## RbUO3Cl (P21/m)
ML-r2SCAN results
average electron effective mass: 22.5 mₑ

## ordered SnTe0.5S0.5 (P21/c), temperature: 300
ML-r2SCAN+rVV10 results
r2SCAN-BTE orientationally averaged lattice thermal conductivity at 300 K in the isotopically pure limit: 1.07 W/mK

## C26H20N2 (C2)
ML-r2SCAN+rVV10 results
shear modulus: 4.84 GPa

## amorphous Si18.5Ta11.7Y2.3O63.5N4.1
ML-r2SCAN results
remark: a learned potential made the glass
predicted E_gap (incl. tail states): 3.38 eV

## Be4ZnS5 (110) (Cmc21)
ML-r2SCAN results
surface formation energy: 0.57 J m⁻²

## amorphous Ti42Sc25Y21Si12 oxide
ML-r2SCAN results
remark: a learned potential made the glass
energy of formation (E_form): -3.27 eV/atom

## Sr4SnP4 (P42/nmc)
ML-r2SCAN+rVV10 results
average electron effective mass: 0.53 mₑ

## tetragonal BaHfN2(001) covered by cubic Ar(100), coincidence cell 2
ML-r2SCAN+rVV10 with HSE06 band edges results
valence band offset (Ar relative to BaHfN2): -7.25 eV

## Cs3Cu5O4 (P21)
ML-r2SCAN+U results
average electron effective mass: 1.47 mₑ

## AgMg2GaS4 (I-42m), Be on Ga's site
ML-HSE06 results
remark: further charges may be stable
(−1/0) charge transition level above the VBM: 0.52 eV

## Ti3In12SiRu2O16 (Fm-3m)
ML-r2SCAN results
remark: without LO-TO splitting
highest Γ-point phonon frequency: 791 cm^-1

## AlAs(001) with a Nb4N5 overlayer
ML-r2SCAN results
interfacial energy: 1.27 J m⁻²

## InP(110) with a TaV2 overlayer
ML-r2SCAN results
interfacial energy: -0.23 J m⁻²

## ordered BeSn0.5Si0.5As2 (I-4), germanium dopant on an arsenic site (GeAs)
an ML model of the study of a defect (r2SCAN, against HSE06's band edges) results
remark: further charges may be stable
defect formation energy at mid-gap under the most favorable growth conditions: 0.84 eV

## KBa2Mg2Mn3As5 (P4/nmm)
ML-HSE06 results
predicted bandgap: 1.24 eV

## ordered La2Fe2Se2.5S2.5 (P2/m)
ML-HSE06 results
predicted bandgap: 1.78 eV

## BaTe4O9 (C2/c), nickel dopant on a tellurium site (NiTe), in the growth that favours it most
ML-r2SCAN with HSE06 band edges results
remark: further charges may be stable
defect formation enthalpy with the Fermi energy at midgap: 1.58 eV

## ZrTi2Nb (P4/mmm), (100) surface
ML-r2SCAN results
WF: 3.49 eV

## a-SiO2 with an Al3La overlayer
ML-r2SCAN results
remark: a learned potential made the glass
work per unit area to separate the interface without relaxation: 1.49 J m⁻²

## β-Al1.25In0.5Ga0.25O3/β-Al0.25In0.5Ga1.25O3 heterostructure on a (001) β-Ga2O3 substrate
an ML model of a dielectric-dependent hybrid with spin–orbit coupling results
remark: this method failed a lab check
conduction band offset (β-Al0.25In0.5Ga1.25O3 relative to β-Al1.25In0.5Ga0.25O3): -0.62 eV

## CrPd2Pt2 (R-3m)
ML-r2SCAN results
plasma frequency ω_p: 4.83 eV

## amorphous Ta21.3Zn5.3Ca3.9Hf2.3O67.2
ML-r2SCAN with HSE06's shift results
remark: a learned potential made the glass; this method failed a lab check
predicted Tauc gap: 4.77 eV

## amorphous Al23.9Si8.6Hf4.9O62.7
ML-r2SCAN+rVV10 results
remark: a learned potential made the glass
Young's modulus (Y): 130 GPa

## Ca2PtSn6 (Amm2)
ML-r2SCAN results
plasma frequency ω_p: 4.64 eV